Estimates, from a fitted model

# ML-estimated static dielectric constant; ML-estimated thermal conductivity [W m⁻¹ K⁻¹]; ML-estimated formation enthalpy per atom [eV/atom]; ML-estimated bandgap [eV]; ML-estimated bulk modulus B [gigapascals]
aluminium monosulfide: 8.7 12 -1.22 2.6 32
Ti₀.₂₅Zr₀.₂₅Hf₀.₂₅Sn₀.₁₂₅Ge₀.₁₂₅O₂: 26.2 2.5 -3.16 3.7 190
PrGaS₂O: 19.1 1.8 -2.16 2.7 90
Li₂AsNO₂: 7.2 3.8 -1.47 4.7 52
CaSrSm4O8: 21.7 1.7 -3.60 5.1 120
orthorhombic tellurium(II) iodide [#62]: 12.8 0.8 -0.09 1.5 13
SrSn(GeO₃)₃: 8.7 2.6 -2.19 4.6 100
Cs2Ba3Br8: 8.3 0.57 -2.47 6.4 19
Sr₃Nb₂GeO₉: 31.3 2.2 -3.03 3.6 150
SrSiSnSe₅: 15.1 0.65 -0.96 1.9 30
Ta3Co3Mo3Rh2O21: 20.6 3.1 -2.07 1.6 180
La₀.₈Nd₀.₂FeO₃: 30.5 3.9 -2.85 2.2 170
SrCa2Sn4Ge3O17: 13.8 2.5 -2.34 4.4 120
RbRhSe₂: 11.5 2.2 -0.80 1.2 59
Na₃Nb₃Ge₂O₁₃: 24.1 1.9 -2.48 3.8 90
Sr2V2SiO9: 10.8 2.0 -2.98 3.0 80
Sr0.7Ca1.3MgWO6: 17.0 2.7 -3.00 3.6 140
Y0.2Pr0.8FeAsO: 26.4 2.9 -1.91 0.29 90
monoclinic LaTaSe₄ [#14]: 24.1 0.9 -1.41 0.79 58
SrTm6Ti8O26: 70 2.0 -3.60 3.4 190
BaBe₂P₂: 19.2 4.0 -0.85 1.2 66
cubic Ge₀.₉₅As₀.₀₅ [#227]: 16.4 10 0.00 0.59 69
CoBO₃: 8.4 23 -1.95 2.3 200
Rb₃MnI₇: 6.4 0.54 -1.20 2.4 11